These calculated values have been blurred a little, so none is exact.

Our approximate hybrid DFT (HSE06) estimate of the binding energy of the complex (positive = bound) for E_F = E_v + E_g/2 for the C_O–Mg_Hf center in HfO2 (hafnium dioxide) (Pca21, No. 29) is about 2.8 eV.
In the approximate hybrid DFT (HSE06) description of Te on Si's site next to a vacancy of Si in diamond cubic Si (Fd-3m), the binding energy of the complex (positive = bound) for E_F = E_v + E_g/2 is 2.4 eV.
Density functional theory with approximate PBE0 puts the binding energy of the complex (positive = bound) for (Ga_In–Mo_In)^+ from Ga_In^0 + Mo_In^+ for the Ga_In–Mo_In center in bixbyite indium sesquioxide (Ia-3, No. 206) at about 0.38 eV.
Checked the approximate PBE0 binding energy of the complex (positive = bound) for (V_O–H_i)^+ from V_O^0 + H_i^+ for the V_O–H_i center in hafnon (hafnium orthosilicate) (remark: the atom fills the vacancy) and got 2.18 eV.
We report the approximate hybrid DFT (HSE06) binding energy of the complex (positive = bound) for E_F = E_v + E_g/2 for the Ge_Zr–Nb_Zr center in monoclinic zirconium oxide as about 0.06 eV.
We report the approximate hybrid DFT (HSE06) binding energy of the complex (positive = bound) for n-type limit, E_F = E_c for Cu on Zn's site next to Si on Zn's site in wurtzite ZnO (P63mc) as about 0.74 eV.
[approximate PBE0] The binding energy of the complex (positive = bound) for (Al_Si–B_Si)^- from Al_Si^- + B_Si^0 for the Al_Si–B_Si center in HfSiO4 (hafnium orthosilicate) (I41/amd, No. 141) (remark: Al_Si–B_Si can rearrange into a lower defect) is -0.2 eV.
Question: For the C_O–Zn_Al center in alpha-aluminium oxide (remark: C_O–Zn_Al(+5) may not be converged; the host may rearrange around C_O–Zn_Al(+5); C_O(+6) may not be converged), what is the binding energy of the complex (positive = bound) for p-type limit, E_F = E_v in approximate hybrid DFT (HSE06)? Answer: about 1.39 eV.
Question: For Hf on Y's site next to interstitial O in cubic Y2O3 (Ia-3), what is the binding energy of the complex (positive = bound) for n-type limit, E_F = E_c in approximate hybrid DFT (HSE06)? Answer: about 0.50 eV.
The table lists the approximate hybrid DFT (HSE06) binding energy of the complex (positive = bound) for (Cl_S–W_Mo)^0 from Cl_S^0 + W_Mo^0 for the Cl_S–W_Mo center in 2H-molybdenum(IV) sulfide as about 0.2 eV.
Approximate PBE0 predicts the binding energy of the complex (positive = bound) for (C_O–In_Hf)^5+ from C_O^6+ + In_Hf^- for C on O's site next to In on Hf's site in monoclinic HfO2 (P21/c) (remark: the host may rearrange around C_O–In_Hf(+5); the host may rearrange around C_O(+6); C_O(+6) may not be converged) to be about 2.20 eV.
The predicted binding energy of the complex (positive = bound) for (La_Zr–Y_Zr)^0 from La_Zr^0 + Y_Zr^0 for the La_Zr–Y_Zr center in ordered Hf0.5Zr0.5O2 (Pc, No. 7, an ordered alloy), using approximate hybrid DFT (HSE06), is about 1.1 eV.
With the approximate hybrid DFT (HSE06) functional, the binding energy of the complex (positive = bound) for (Sr_Hf–Ta_Hf)^2- from Sr_Hf^2- + Ta_Hf^0 for Sr on Hf's site next to Ta on Hf's site in HfZrO4 (Pc, an ordered alloy) works out to about -0.11 eV.
The entry for Si on Hf's site next to Ti on Hf's site in HfO2 (Pca21) (remark: the host may rearrange around Si_Hf–Ti_Hf(+2)) records the approximate hybrid DFT (HSE06) binding energy of the complex (positive = bound) for (Si_Hf–Ti_Hf)^2+ from Si_Hf^+ + Ti_Hf^+ as about 0.4 eV.
According to approximate hybrid DFT (HSE06), the binding energy of the complex (positive = bound) for (Y_Hf–H_i)^0 from Y_Hf^- + H_i^+ for the Y_Hf–H_i center in o-hafnium dioxide (Pca21, No. 29) equals about 0.42 eV.
